Machine-learning estimates (not calculations):

With ML-r2SCAN+rVV10, we obtain for tetragonal strontium zirconium oxide Sr3ZrO5 (space group I4/mcm) a V/N of 16 Å^3/atom.

Calculations on tetragonal Gd2Ni3Te7Ru14 (space group P4/mmm) with ML-DFT (r2SCAN) yield a V/N of 18 Å^3/atom.

Calculations on trigonal ZrTi2CuC2N2 (space group P-3m1) with ML-DFT (r2SCAN) yield a V/N of 11 Å^3/atom.

Calculations on RhZn3Bi2 (space group C2/m) with ML-DFT (r2SCAN) yield a V/N of 21 Å^3/atom.